ML estimates for possibly hypothetical materials:

According to ML-r2SCAN meta-GGA, a dilute Bi dopant in hafnium metal (P63/mmc) has an E_sol relative to the pure solute element of -0.2 eV.

At the ML-r2SCAN meta-GGA level, a dilute Y dopant in molybdenum shows an E_sol relative to the pure solute element of 1.7 eV.